Machine-learning estimates for materials that may not exist (not first-principles results)

interface between Rh2Si and CdZnTe2 (001)
functional: ML-r2SCAN meta-GGA
interfacial energy: 1.15 J/m^2

Cd0.8125Zn0.1875Te/MgTe heterojunction, (001) orientation, at the in-plane lattice constant of CdTe
functional: ML-HSE06 + spin-orbit coupling
remark: this method failed a lab check
valence-band edge of the first layer above that of the second layer: 0.70 eV